Within ML-r²SCAN+rVV10 shifted to the HSE06 gap, YAg3Se3 (space group R3c) is found to have an ideal PCE at 0.5 μm absorber thickness (direct transitions only) of 22 %. Within ML-r²SCAN+rVV10 shifted to the HSE06 gap, Ce2TlRb3Se6 (space group C2/m) is found to have an ideal PCE at 0.5 μm absorber thickness (direct transitions only) of 25 %. Within ML-r²SCAN shifted to the HSE06 gap, VK5O5 (space group P1) is found to have an ideal PCE at 0.5 μm absorber thickness (direct transitions only) of 0 %. Li6GdB3O9 (space group P2_1/c) was studied in ML-r²SCAN shifted to the HSE06 gap, where its ideal PCE at 0.5 μm absorber thickness (direct transitions only) equals 0 %. Within ML-r²SCAN+U shifted to the HSE06 gap, CaY2O4 (space group I4_1/amd) is found to have an ideal PCE at 0.5 μm absorber thickness (direct transitions only) of 0 %. Within ML-r²SCAN shifted to the HSE06 gap, Ga2Cr3O12 (space group Pbcn) is found to have an ideal PCE at 0.5 μm absorber thickness (direct transitions only) of 0 %. C14H10ClP (space group P21) was studied in ML-r²SCAN+rVV10 shifted to the HSE06 gap, where its ideal PCE at 0.5 μm absorber thickness (direct transitions only) equals 0 %. AgRb3F4 (space group Pmn2_1) was studied in ML-r²SCAN+U shifted to the HSE06 gap, where its ideal PCE at 0.5 μm absorber thickness (direct transitions only) equals 0 %.